Crystal	Theory	Remark	Electron barrier [eV]
FeB4 on Ge(001)	ML-r²SCAN with HSE06 band edges	this method failed a lab check	0.58
CrSi/diamond(100)	ML-r²SCAN with HSE06 band edges	this method failed a lab check	4.23
NbB/GaN(10-10)	ML-r²SCAN with HSE06 band edges	this method failed a lab check	0.88
IrTe2/GaAs(100)	ML-r²SCAN with HSE06 band edges	this method failed a lab check	0.85
La3Sn7 on Si(110)	ML-r²SCAN with HSE06 band edges	this method failed a lab check	0.63
Zr2Rh on 6H-SiC(0001)	ML-r²SCAN with HSE06 band edges	this method failed a lab check	0.88
VB on Si(001), with segregated H	ML-r²SCAN with HSE06 band edges	this method failed a lab check	0.50
ZrRu2/Ga2AsSb(110)	ML-r²SCAN with HSE06 band edges	this method failed a lab check	0.04
HfAl3 on Ge(111)	ML-r²SCAN with HSE06 band edges	this method failed a lab check	0.52
ScCu on H-terminated diamond(111)	ML-r²SCAN with HSE06 band edges	this method failed a lab check	4.20
CuZn on diamond(110)	ML-r²SCAN with HSE06 band edges	this method failed a lab check	4.20
Nb3Au2/Cd2SeTe(001)	ML-r²SCAN with HSE06 band edges	this method failed a lab check	0.03
RuAl on GaN(0001)	ML-r²SCAN with HSE06 band edges	this method failed a lab check	1.29
VSi2/diamond(100)	ML-r²SCAN with HSE06 band edges	this method failed a lab check	4.13
Pt2Sn3 on ZnO(0001)	ML-r²SCAN with HSE06 band edges	this method failed a lab check	-0.19
Hf2Pd/4H-SiC(000-1)	ML-r²SCAN with HSE06 band edges	this method failed a lab check	1.00
Ti2N/AlP(110)	ML-r²SCAN with HSE06 band edges	this method failed a lab check	0.64
Ni2Ge on F-terminated diamond(111)	ML-r²SCAN with HSE06 band edges	this method failed a lab check	1.00
RhTe on β-Ga2O3(100)	ML-r²SCAN with HSE06 band edges	this method failed a lab check	1.06
NbRh/ZnO(10-10)	ML-r²SCAN with HSE06 band edges	this method failed a lab check	-0.15
YIn/CdS(0001)	ML-r²SCAN with HSE06 band edges	this method failed a lab check	-0.42
Y3Si5/β-Ga2O3(100)	ML-r²SCAN with HSE06 band edges	this method failed a lab check	0.05
NbGe2 on β-Ga2O3(-201)	ML-r²SCAN with HSE06 band edges	this method failed a lab check	0.35
ScSb/β-Ga2O3(-201)	ML-r²SCAN with HSE06 band edges	this method failed a lab check	-0.21